crystal	symmetry	method	remark	result
La3Ni3Ti8	C2/m	ML-r2SCAN meta-GGA	-	mean ε2 over 800–2500 nm (interband only, no Drude term) 50.9
Zr2ZnRh4Au	P42/mnm	ML-r2SCAN meta-GGA	-	predicted energy gap including spin-orbit interaction 0.00 eV
Be3Ge2F10	Pnma	ML-r²SCAN shifted to the HSE06 gap+SOC	-	ν_d 46.6
amorphous Zr0.47Bi0.27Y0.26O1.73	-	ML-r²SCAN+rVV10	a learned potential made the glass	mean cation coordination number 6.05
Ag3ScGeO5	P2/c	ML-r²SCAN shifted to the HSE06 gap	-	predicted optical absorption onset relative to E_g 0.915 eV
ScTa2Tc2	Cmcm	ML-r2SCAN meta-GGA	-	lowest Drude plasma frequency 3.31 eV
Ca2N2Se6	P21/c	ML-r²SCAN and r²SCAN+rVV10	-	refractive index 2.53
Ca2BaAs2	Cmc21	ML-r²SCAN+SOC	-	r²SCAN energy gap with spin-orbit interaction 1.48 eV
Co2Ge3	R-3c	ML-r2SCAN meta-GGA	-	Θ_D 400 K
C14H11CrNO2	P-1	ML-HSE06 hybrid DFT	-	predicted smallest valence-to-conduction band separation at the same k-point 3.57 eV
Ca2AgAu	Amm2	ML-r2SCAN meta-GGA	-	dip reflectance 54.3 %
RaCrCo2HgF9	P4/n	ML-r²SCAN+U+rVV10	-	ΔE to next VB (same spin) 0.011 eV